Machine-learning estimates, not calculations

Within ML-estimated r2SCAN+rVV10, Pt(001) on SrVO3(110) (cubic perovskite structure) (remark: this method has passed no lab check, and failed one on pairs that react) is found to have a work of separation of 1.5 J/m^2.
Within ML-estimated r2SCAN+rVV10, NbGa3(001) covered by TaB2(0001) is found to have a work of separation of 4.9 J/m^2.
TlBiS2(10-14) covered by cubic CdS(110) was studied in ML-estimated r2SCAN+rVV10, where its work of separation equals 0.7 J/m^2.
La3TaO7(110) covered by Ag2BaSnS4(010) was studied in ML-estimated r2SCAN+rVV10, where its work of separation equals 0.9 J/m^2.
Se(10-10) covered by LaSn3(111) was studied in ML-estimated r2SCAN+rVV10 (remark: this method failed a lab check: work of separation), where its work of separation equals 0.9 J/m^2.
Ca2Ta2O7(100) covered by Y2BiO2(001) was studied in ML-estimated r2SCAN+rVV10 (remark: this method failed a lab check: work of separation), where its work of separation equals 1.8 J/m^2.
Within ML-estimated r2SCAN+rVV10, P63/mmc Ti3AlC2(0001) on I41md NbP(103) is found to have a work of separation of 4.2 J/m^2.
Within ML-estimated r2SCAN+rVV10, Pnnm Zr2Se(100) on Ibam Ba2ZnSb2(011) (remark: this method failed a lab check: work of separation) is found to have a work of separation of 1.1 J/m^2.
Within ML-estimated r2SCAN+rVV10, Sc(0001) in contact with B-terminated AlB2(0001) (remark: this method has passed no lab check, and failed one on pairs that react) is found to have a work of separation of 5 J/m^2.
Within ML-estimated r2SCAN+rVV10, monoclinic BiVO4(010) covered by VIr3(100) (remark: this method failed a lab check: work of separation) is found to have a work of separation of 2.5 J/m^2.
hexagonal MoS2(0001) covered by Ac(111) was studied in ML-estimated r2SCAN+rVV10 (remark: this method failed a lab check: work of separation), where its work of separation equals 1.4 J/m^2.
Cmcm YGe3(010) on P63/mmc InSe(0001) was studied in ML-estimated r2SCAN+rVV10 (remark: this method failed a lab check: work of separation), where its work of separation equals 1 J/m^2.
I4/mmm Hf3Te2(001) on Fm-3m AgBr(100) was studied in ML-estimated r2SCAN+rVV10 (remark: this method failed a lab check: work of separation), where its work of separation equals 0.4 J/m^2.
Ga2Se3(010) covered by MgAu(110) was studied in ML-estimated r2SCAN+rVV10 (remark: this method failed a lab check: work of separation), where its work of separation equals 1 J/m^2.
hexagonal Co(0001) covered by Nb2AlC(0001) was studied in ML-estimated r2SCAN+rVV10, where its work of separation equals 5.1 J/m^2.
Within ML-estimated r2SCAN+rVV10, BaHI(001) covered by Hf2Si(211) (remark: this method failed a lab check: work of separation) is found to have a work of separation of 0.6 J/m^2.